These calculated values have been blurred a little, so none is exact

Task: estimate the approximate r²SCAN result for Inᵢ diffusion in β-trisilicon tetranitride (space group P6₃/m) (q = +1).
Answer: migration barrier E_m in the [0 0 1] direction 0.11 eV

Task: estimate the approximate r²SCAN result for Znᵢ diffusion in monoclinic zirconium(IV) oxide (space group P2₁/c) (q = +2).
Answer: migration energy in the (1 0 0) plane 2.17 eV

Task: estimate the approximate HSE06 result for Moᵢ diffusion in orthorhombic disilicon dinitride oxide (space group Cmc2₁) (q = +2, unpaired electrons: 4).
Answer: migration barrier E_m in the [0 0 1] direction 0.24 eV

Task: estimate the approximate r²SCAN result for Cl migration by the vacancy mechanism in In2O3 (space group Ia-3) (bixbyite, on O's site, paired with a vacancy of O, charge +3).
Answer: 3D migration barrier 2.16 eV